Properties predicted by machine learning (not simulated directly).

Calculations on vanadium at the sodium position in CuNa₂AsS₂ (I4̄m2) (under the most favorable growth conditions for the defect) with ML-r2SCAN with HSE06 band edges (remark: further charges may be stable) yield a formation energy with Fermi level in mid gap of 2.26 eV.

Calculations on amorphous Zr₀.₆₃Si₀.₃B₀.₀₇Ox with ML-r2SCAN with HSE06's shift (remark: a learned potential made the glass; this method failed a lab check) yield an estimated Tauc gap of 5.36 eV.

With ML-r2SCAN, we obtain for the Ta_S–S_Ta double antisite in Ta₇S₂ (P2₁/c) (charge: 0) an energy to exchange two nearby atoms of 2.13 eV.

With ML-r2SCAN+rVV10 with HSE06 band edges, we obtain for the PdTe₂/monolayer BiOBr junction (remark: this method failed a lab check) an electron barrier of -0.07 eV.

Calculations on vacancy-mediated strontium self-diffusion in SrAl₂O₄ (P2₁/m) (ion charge: 2, path: the easiest) with ML-HSE06 on a learned potential's paths yield a migration barrier of 1.41 eV.

Calculations on the Mo(111)/monolayer α-In₂Se₃ (octahedral In down) junction with ML-r2SCAN+rVV10 yield a unrelaxed work of separation of 4.28 J/m².

With ML-r2SCAN+rVV10 with HSE06 band edges, we obtain for the Si_Rb defect in Rb₃SiTe₃ (C2/m) (remark: further charges may be stable) a transition level above valence band (0/-1) of 1.55 eV.

With ML-HSE06+SOC, we obtain for Ga₀.₅₆₂₅In₀.₄₃₇₅As/AlP₀.₃₇₅As₀.₆₂₅, strained to Zn₀.₃₇₅Cd₀.₆₂₅Se (001) (remark: this method failed a lab check) an electron barrier from the first layer into the second of 0.44 eV.

With ML-r2SCAN, we obtain for amorphous Fe₀.₈₅B₀.₀₉Cr₀.₀₆ (remark: a learned potential made the glass) a density of 7.46 g/cm³.

Calculations on MgS0.375Se0.3125Te0.3125/In0.5Ga0.5As0.5Sb0.5 on InP(001) with ML-HSE06+SOC (remark: this method failed a lab check) yield an electron barrier from the first layer into the second of -0.81 eV.

Calculations on the (211) surface of Ga4PbBi3 (I4/mcm) with ML-r2SCAN+rVV10 yield a surface energy of 0.51 J/m2.

With an ML model of the study of adsorption in HSE06 (starting from r2SCAN+rVV10's structures), we obtain for the (0001) Ti₇Si₃ surface (P6₃mc) an adsorption energy of CO by HSE06 of -3.40 eV.

With ML-r2SCAN+rVV10, we obtain for the (110) SrAg₂SnGeTe₄ surface (Cm) a surface energy of 0.41 J/m2.

Calculations on Y₈ZnAs₃Te₄ (R3̄m) with ML-r2SCAN+rVV10 yield a plasma frequency of 2.69 eV.

With ML-PBE0, we obtain for AgReO₄ (Cmc2₁) (remark: without LO-TO splitting) a highest zone-center phonon of 1028 cm-1.

With ML-r2SCAN, we obtain for a-ZrO₂ with a LaTl overlayer (remark: a learned potential made the glass; this method failed a lab check) an effective work function of 3.57 eV.